compound & space group & method & remark & result \\
\hline
amorphous SiO2/HfO2 with an oxide layer of 75% La and 25% P & - & ML-DFT-r2SCAN & a learned potential made the glass; this method failed a lab check; the HfO2 is largely crystalline & shift in threshold voltage -0.558 V \\
amorphous La53As47 oxide & - & ML-r2SCAN+rVV10 & a learned potential made the glass & Young's modulus 65 GPa \\
Ga$_{2}$Ge$_{2}$Se$_{7}$ & P6, hexagonal & ML-DFT-HSE06 & - & estimated bandgap energy 2.22 eV \\
Ti$_{7}$Ga$_{2}$Si$_{3}$Mo$_{12}$(100) surface & I4/mmm, tetragonal & ML-DFT-r2SCAN & - & surface energy γ 2.39 J m⁻² \\